# Properties predicted by machine learning for known or invented materials

## Ni₂PtSi in P4/mmm
ML-r²SCAN results
g(E_F): 0.381 per eV per atom

## Ca₃Rh₂Si₃ in Cmcm
ML-r²SCAN results
g(E_F): 0.518 per eV per atom

## YPtCu in P6̄2m
ML-r²SCAN results
g(E_F): 0.506 per eV per atom

## YEr4Zr2In2Pd9 in P3m1
ML-r²SCAN results
g(E_F): 0.578 per eV per atom

## Fe₃RhZn₂ in Cmmm
ML-r²SCAN results
g(E_F): 0.520 per eV per atom

## MnNb₁₂AlV₂Cu₂ in P4/mmm
ML-r²SCAN results
g(E_F): 1.08 per eV per atom

## MnGa₂AlC in Fmm2
ML-r²SCAN results
g(E_F): 0.249 per eV per atom

## SeLa₅Fe₆ in C2/m
ML-r²SCAN+rVV10 results
g(E_F): 0.636 per eV per atom

## Sr₃Ge₇Ir₂ in R3̄m
ML-r²SCAN results
g(E_F): 0.408 per eV per atom

## Ga₂MnIr₉ in P4/mmm
ML-r²SCAN results
g(E_F): 0.84 per eV per atom

## Y₃GeC in Cmcm
ML-r²SCAN results
g(E_F): 0.380 per eV per atom

## anti-cotunnite Mg₂Sn
ML-r²SCAN results
g(E_F): 0.218 per eV per atom

## La₆Hf₂TiSb₁₂Pt₉ in Immm
ML-r²SCAN results
g(E_F): 0.307 per eV per atom

## Fe₄Pd₅Ir in C2/m
ML-r²SCAN results
g(E_F): 0.563 per eV per atom

## Sr₃Ni₂Sn₄ in C2/m
ML-r²SCAN results
g(E_F): 0.510 per eV per atom

## OsPt₇BeSi₃ in P3̄m1
ML-r²SCAN results
g(E_F): 0.307 per eV per atom